Q: What does ML-r2SCAN give for CaAgP (P63/mmc)?
A: The elastic tensor component C$_{11}$ is 162 GPa.

Q: What does ML-r2SCAN give for In$_{4}$NiMg$_{4}$ (I4/mmm)?
A: The elastic tensor component C$_{11}$ is 77 GPa.

Task: estimate the ML-r2SCAN result for ZrCr2Bi2Pd9Rh6 (C2/m).
Answer: elastic tensor component C$_{11}$ 254 GPa

Q: What does ML-r2SCAN+U+rVV10 give for Cs6Fe2O5 (C2/m)?
A: The elastic tensor component C$_{11}$ is 47 GPa.